1. cubic LaTe(100)/monoclinic Ga<sub>4</sub>GeO<sub>8</sub>(20-1) interface: ML-r2SCAN+rVV10 with HSE06 band edges (remark: this method failed a lab check) electron barrier height -0.05 eV
2. Yb<sub>2</sub>ScInO<sub>6</sub> (R3): ML-r²SCAN r2SCAN electronic dielectric constant 4.38
3. Hf<sub>5</sub>AuBi<sub>2</sub> (I4/mcm), Bi–Au antisite pair, charge: 0: ML-r²SCAN formation energy of a close antisite pair 1.12 eV
4. C2/m Lu2Si2O7(010) on Fd-3m Si(110): ML-r2SCAN+rVV10 with HSE06 band edges VBM of the film relative to the substrate -3.62 eV